# Approximate values from a learned model for real and hypothetical materials

Mg6 O8 Ti1 in Fm3̄m by ML-r2SCAN, quasi-harmonic to first order -> mean linear thermal expansion at 300 K by r2SCAN 11 10⁻⁶/K
ZrRuGe2 in Cmcm by ML-r2SCAN, quasi-harmonic to first order -> mean linear thermal expansion at 300 K by r2SCAN 9 10⁻⁶/K
Co2 Zn1 in Fm3̄m by ML-r²SCAN -> mean linear thermal expansion at 300 K 14 ppm/K
Cd3 Fe1 Hg1 O7 Sr1 in Pmmn by ML-r2SCAN, quasi-harmonic to first order -> mean linear thermal expansion at 300 K by r2SCAN 10 10⁻⁶/K
Ag8 O10 S1 Te1 in I4/m by ML-r2SCAN, quasi-harmonic to first order -> mean linear thermal expansion at 300 K by r2SCAN 14 10⁻⁶/K
chalcopyrite zinc tin antimonide by ML-r2SCAN+rVV10 -> mean linear thermal expansion at 300 K 7 ppm/K
Nb5 Si4 in Pnma by ML-r²SCAN -> mean linear thermal expansion at 300 K 7 ppm/K
Au3 Sb4 Tm3 in I4̄3d by ML-r2SCAN, quasi-harmonic to first order -> mean linear thermal expansion at 300 K by r2SCAN 14 10⁻⁶/K